La2InN3 [C2/c] / ML-r²SCAN + spin-orbit coupling / magnitude of the conduction-band spin splitting 0.0 meV
C18H28N4O2S2Si [P-1, no. 2] / ML-r²SCAN + spin-orbit coupling / magnitude of the conduction-band spin splitting 0.0 meV
S8H7V3O3 [Cc] / ML-r²SCAN + spin-orbit coupling / magnitude of the conduction-band spin splitting 0.1 meV
RbKCl2F2 [I4mm, no. 107] / ML-r²SCAN + spin-orbit coupling / magnitude of the conduction-band spin splitting 0.0 meV
Mn2ZnMoO6 [R3, no. 146] / ML-r²SCAN + spin-orbit coupling / magnitude of the conduction-band spin splitting 2.7 meV
Ba3AlS4Cl [Pnma] / ML-r²SCAN + spin-orbit coupling / magnitude of the conduction-band spin splitting 0.0 meV
Sr2SiTe2Se2 [P21/m, no. 11] / ML-r²SCAN + spin-orbit coupling / magnitude of the conduction-band spin splitting 0.0 meV
RbZr2NbAg4S9 [Cm] / ML-r²SCAN + spin-orbit coupling / magnitude of the conduction-band spin splitting 0.2 meV
Mg3IrO6 [Ia-3] / ML-r²SCAN + spin-orbit coupling / magnitude of the conduction-band spin splitting 0.0 meV
Cs2SI3Br3 [Fm-3m, no. 225] / ML-r²SCAN + spin-orbit coupling / magnitude of the conduction-band spin splitting 0.0 meV
RbCu2NbTe4 [Ama2] / ML-r²SCAN + spin-orbit coupling / magnitude of the conduction-band spin splitting 5.4 meV
TeS [C2, no. 5] / ML-r²SCAN + spin-orbit coupling / magnitude of the conduction-band spin splitting 66.5 meV